Estimates, from a fitted model

For each compound: ML-estimated Debye temperature θ_D [K]; ML-estimated polycrystalline Young's modulus [GPa]; ML-estimated enthalpy of formation [eV/at.]
CuZn2Sr2P2O2 322 122 -1.5
Ru2Al 420 253 -0.31
YbGe2Pb 189 74 -0.46
Re0.9Mo0.1 381 425 -0.01
Cd2H6Ru (Fm-3m, No. 225) 304 75 -0.01
TiTe3 186 48.6 -0.64
Nb0.02V0.98Fe1.05Sb 350 156 -0.23
AgNaGe 240 55 -0.12
YIr2Al20 445 144 -0.32
Sn4Ge20Te 287 85 0.01
Co9Pd5SrGd 318 152 -0.19
N18H4Ba12Tl 224 53 -0.64
Sr2Ru0.17Fe0.83O4 442 152 -2.5
La0.8Ce0.2CuAs2 274 106 -0.9
Ba0.24Sr0.76Al3 (P63/mmc) 352 83 -0.27
VRuNiSi (F-43m, No. 216) 346 190 -0.47
HfGeSe2 229 77 -1.1
CaAs2Os2 (I4/mmm, No. 139) 247 120 -0.39
Ca0.95Yb0.05AgBi 181 62 -0.59
GaLaBa2S5 256 65 -2.1
GdSb12Ru4 262 131 -0.35
Hf4PmNa 201 83 -0.04
NiBaSb4 (Cmcm, No. 63) 216 69 -0.52
Rb5TlSe3 131 18.5 -1.1